amorphous AsSbTeSe (atomic ratio As:Sb:Te:Se = 23:4:42:31) by ML-r2SCAN with HSE06's shift (remark: a learned potential made the glass; this method failed a lab check) → predicted Tauc band gap 0.8 eV
amorphous Si66Ti34 oxide by ML-r2SCAN with HSE06's shift (remark: a learned potential made the glass; this method failed a lab check) → predicted Tauc band gap 4.8 eV